Surrogate-model predictions for known or invented materials (not calculations).

monolayer GaS on Ti2CCl2
functional: ML-r2SCAN+rVV10 with HSE06 band edges
remark: this method failed a lab check
φ_Bn: 1.1 eV

monolayer Bi2Te3 on Td-MoTe2
functional: ML-r2SCAN+rVV10 with HSE06 band edges
remark: this method failed a lab check
φ_Bn: -0.2 eV